# Values estimated by a neural network for real and hypothetical materials (not simulated directly)

Calculations on melt-quenched amorphous Si$_{0.75}$La$_{0.19}$Al$_{0.06}$O$_x$N$_y$ (N/(N+O) = 0.5) with ML-r2SCAN with HSE06's shift (remark: a learned potential made the glass; this method failed a lab check) yield a predicted optical band gap (Tauc) of 4.73 eV. With ML-DD-RSH-CAM, we obtain for H$_\text{i}$ in tetragonal lead titanium oxide PbTiO$_3$ (No. 99) (remark: further charges may be stable) an acceptor level (0/-) above E$_v$ of 3.43 eV.